These calculated values have been blurred a little, so none is exact

approximate HSE run on ordered Hf0.5Zr0.5O2 (space group Pc), Ta dopant on a Hf site paired with an Y dopant on a Hf site, ordered alloy structure (remark: some electrons of Ta_Hf–Y_Hf(-4) may be the host's own) finished: trap level Et − Ev (-1/-4) = 4.74 eV